These calculated values have been blurred a little, so none is exact

## TiN, Va_Ti-mediated Au_Ti diffusion
approximate r2SCAN results
Em (3D): 4.4 eV

## SiC (space group F-43m), O_i migration, 3C, net charge 0
approximate HSE06 results
remark: r2SCAN's barrier changed by +0.33 eV from the smaller supercell to the larger, so it may not be converged in the cell's size
Em (3D): 2.83 eV

## monoclinic Ga2O3, Zr atom occupying a Ga lattice site complexed with an In atom occupying a Ga lattice site
approximate HSE06 results
association energy for neutral pair from neutral constituents (positive if bound): -0.27 eV

## BN (space group F-43m), Ru_i migration, zinc-blende, doubly positive
approximate r2SCAN results
Em (3D): 3.49 eV

## LaAlO3 (space group R-3c), Cl_i migration, rhombohedral, singly positive
approximate HSE06 results
Em (3D): 2.32 eV

## ordered Hf0.5Zr0.5O2 (space group Pc), vacant Zr site complexed with a Ta atom occupying a Hf lattice site, alloy in an ordered configuration
approximate HSE06 results
remark: Ta_Hf–v_Zr(+1) can rearrange into a lower defect; the host may rearrange around Ta_Hf–v_Zr(+1); the host may rearrange around Ta_Hf–v_Zr(0); Ta_Hf–v_Zr can rearrange into a lower defect
(+/0) defect level above the top of the valence band: 1.24 eV

## monoclinic ZrO2, vacant O site complexed with a Ti atom occupying a Zr lattice site
approximate HSE06 results
remark: the host may rearrange around Ti_Zr(+2)
association energy for Fermi level at the host's own trapped hole's level (positive if bound): 0.25 eV

## CaF2 (space group Fm-3m), O atom occupying a F lattice site complexed with a Na atom occupying a Ca lattice site
approximate HSE06 results
association energy for EF = Ev + Eg/2 (positive if bound): -0.05 eV

## Rh (space group Fm-3m), Al migration by the vacancy mechanism, fcc, on Rh's site, paired with a vacancy of Rh
approximate r2SCAN results
Em (3D): 1.96 eV

## anatase TiO2, H at an interstitial site complexed with an Al atom occupying a Ti lattice site
approximate HSE06 results
association energy for EF = Ev + Eg/2 (positive if bound): 0.3 eV

## GaN, Li atom occupying a Ga lattice site complexed with an In atom occupying a Ga lattice site
approximate HSE06 results
association energy for In_Ga^{0} + Li_Ga^{-} ⇌ (In_Ga–Li_Ga)^{-} (positive if bound): 0.11 eV

## diamond (C), Mg at a substitutional site complexed with Al at a substitutional site
approximate HSE06 results
association energy for p-type limit, EF = Ev (positive if bound): 3.54 eV

## corundum (Al2O3), Ga atom occupying an Al lattice site complexed with a C atom occupying an Al lattice site
approximate HSE06 results
remark: C_Al–Ga_Al(-1) has rearranged away from the named sites
(+/-) defect level below the bottom of the conduction band: 3.62 eV

## bixbyite In2O3, F at an interstitial site complexed with a Hf atom occupying an In lattice site
approximate HSE06 results
remark: Hf_In–F_i can rearrange into a lower defect
(+/0) defect level above the top of the valence band: 0.93 eV

## wurtzite ZnO (space group P63mc), F on O's site next to Ga on Zn's site
approximate HSE06 results
association energy for neutral pair from neutral constituents (positive if bound): -1.18 eV

## alpha-quartz SiO2 (space group P3221), Mg on Si's site next to S on O's site
approximate HSE06 results
association energy for Mg_Si^{2-} + S_O^{0} ⇌ (Mg_Si–S_O)^{2-} (positive if bound): 0.3 eV

## ZrN (space group Fm-3m), Ge migration by the vacancy mechanism, rock-salt, on Zr's site, paired with a vacancy of Zr
approximate r2SCAN results
Em (3D): 3.02 eV

## wurtzite AlN (space group P63mc), Zn on Al's site next to Zn on Al's site
approximate HSE06 results
association energy for p-type limit, EF = Ev (positive if bound): 0.22 eV

## cuprite Cu2O, H at an interstitial site complexed with a N atom occupying an O lattice site
approximate HSE06 results
association energy for N_O^{-} + H_i^{+} ⇌ (N_O–H_i)^{0} (positive if bound): 1.88 eV

## Si, Ar_i migration, net charge 0
approximate HSE06 results
Em (3D): 1.14 eV

## tetragonal rutile SnO2, Ga atom occupying a Sn lattice site complexed with a Ga atom occupying a Sn lattice site
approximate HSE06 results
remark: the host may rearrange around Ga_Sn–Ga_Sn(+1)
(+/0) defect level above the top of the valence band: 0.32 eV

## hexagonal GeO2, vacant O site complexed with an Al atom occupying a Ge lattice site
approximate HSE06 results
association energy for neutral pair from neutral constituents (positive if bound): 1.52 eV

## 2H-WSe2, Nb atom occupying a W lattice site complexed with a N atom occupying a Se lattice site
approximate HSE06 results
association energy for p-type limit, EF = Ev (positive if bound): 0.33 eV

## Ir, Va_Ir-mediated Ru_Ir diffusion
approximate r2SCAN results
Em (3D): 2.57 eV